Formula; Space group; System; Method; Remark; Result
nickel-aluminum-nitrogen glass (88 at.% Ni, 7 at.% Al and 5 at.% N); -; -; ML-r2SCAN meta-GGA; a learned potential made the glass; mass density ρ_m 8.36 g/cm3
tetragonal La2O2Te(102) on hexagonal ZnO(10-10), fit 2; -; -; ML-r2SCAN+rVV10 with HSE06 band edges; -; valence-band offset (La2O2Te minus ZnO) 2.07 eV
KSbSe2(1-11) surface; P-1; -; ML-RPBE; -; ΔE_OOH* (RPBE) 4.01 eV
TiRu on top of GaSb(110); -; -; ML-r2SCAN with HSE06 band edges; this method failed a lab check; barrier height Φ_Bn 0.30 eV
Zr3MoGa2; P-3m1; -; ML-r2SCAN, quasi-harmonic to first order; -; α_V/3 at 300 K (r2SCAN) 8.0 ppm/°C
hexagonal Ti(0001)/cubic CdF2(110) Schottky contact, fit 2; -; -; ML-r2SCAN+rVV10 with HSE06 band edges; this method failed a lab check; barrier height Φ_Bn -0.02 eV
Sc2PS; R3m; (10-17) surface; ML-r2SCAN meta-GGA; -; surface energy per unit area 1.04 J/m²
film of tetragonal Ba3TiS5(001) on rhombohedral AgInO2(01-12); -; -; ML-r2SCAN+rVV10; this method failed a lab check; work of separation (WoS) 0.94 J/m²
PbSnTe2; P21/m; temperature: 300; ML-r2SCAN+rVV10; -; isotopically pure average lattice thermal conductivity at 300 K (r2SCAN, BTE) 0.89 W/mK
MgSe0.8125S0.1875–Al0.5In0.5As heterointerface on a (001) InP substrate; -; -; ML-HSE06+SOC; this method failed a lab check; valence-band offset (MgS0.1875Se0.8125 minus In0.5Al0.5As) -1.69 eV
LaCo2As2; P4/nmm; -; ML-r2SCAN meta-GGA; -; plasma frequency 3.35 eV
MnCu2Ag2SnP2Se10(001) surface; P2/m; -; ML-r2SCAN+rVV10; -; work function Φ 5.33 eV
amorphous Si81Mg19 oxynitride with 38% N; -; -; an ML model of a learned potential; -; ρ_mass 2.68 g/cm3
In0.5Ga0.5As0.9375Sb0.0625–In0.9375Al0.0625As0.3125P0.6875 heterointerface on a (001) InP substrate; -; -; ML-HSE06+SOC; this method failed a lab check; conduction-band offset (In0.9375Al0.0625As0.3125P0.6875 minus In0.5Ga0.5As0.9375Sb0.0625) 0.24 eV
Sr9Zn6SnGe2; P4/mmm; -; ML-r2SCAN meta-GGA; -; E_form -0.38 eV/atom
amorphous Al2O3/crystalline Ni3Ti interface; -; -; ML-r2SCAN meta-GGA; "a learned potential made the glass; this method failed a lab check"; EWF 4.25 eV
CoSi2(110) contact to single-layer PtTe2; -; -; ML-r2SCAN+rVV10 with HSE06 band edges; this method failed a lab check; barrier height Φ_Bn 0.89 eV
amorphous As19Se37Te23S21; -; -; ML-r2SCAN+rVV10; a learned potential made the glass; mass density ρ_m 4.37 g/cm3
Y18.3Si16.7Mg5.7O44.4N14.8 glass; -; -; ML-r2SCAN meta-GGA; a learned potential made the glass; formation energy per atom -2.84 eV/atom
CaTiO3–Ba0.5Ca0.5Zr0.25Hf0.75O3 heterointerface on a (001) Sr0.5Pb0.5ZrO3 substrate; -; -; an ML model of a dielectric-dependent hybrid+SOC; this method failed a lab check; valence-band offset (CaTiO3 minus Ba0.5Ca0.5Zr0.25Hf0.75O3) 0.81 eV
Sr7PdAl16Te16S16; P2; -; ML-HSEsol; -; E_form -1.19 eV/atom
Rb2NaRhF6; P1; -; ML-r2SCAN and HSE06; -; high-frequency relative permittivity 2.20
ordered MgS0.5Se0.5; P3m1; Co dopant on a Mg site (Co_Mg); ML-r2SCAN+rVV10 with HSE06 band edges; further charges may be stable; charge-state transition level (0/-1) referenced to the VBM 3.28 eV
MgSc3IrRu3; I41md; -; ML-r2SCAN meta-GGA; -; incompressibility 146 GPa
LiPdBi(20-21) surface; P63/mmc; -; ML-r2SCAN meta-GGA; -; work function Φ 3.86 eV
K2NpPuS4; P-1; -; ML-r2SCAN+rVV10; -; E_form -1.96 eV/atom
Ga0.5In0.5As–In0.8125Al0.1875As0.0625P0.9375 heterointerface on a (110) InP substrate; -; -; ML-HSE06+SOC; this method failed a lab check; conduction-band offset (In0.8125Al0.1875As0.0625P0.9375 minus In0.5Ga0.5As) 0.45 eV
TeO2; P212121; Sn dopant on a Te site (Sn_Te), optimal growth conditions for forming the defect; ML-r2SCAN with HSE06 band edges; further charges may be stable; defect formation energy with E_F halfway between the VBM and CBM 2.38 eV
Cs5Y15Ag3Bi11; I4mm; -; ML-r2SCAN+rVV10; -; incompressibility 28.9 GPa
PdAu8Sn2(123) surface; Immm; -; ML-r2SCAN meta-GGA; -; surface energy per unit area 0.74 J/m²
Ba2ZrO4; I4/mmm; (001) surface; ML-r2SCAN meta-GGA; -; ionization energy 3.89 eV
Ho2ErTi3N6; Fm-3m; neutral missing N atom (v_N), under nitrogen-rich conditions; ML-r2SCAN meta-GGA; -; energy of formation 3.50 eV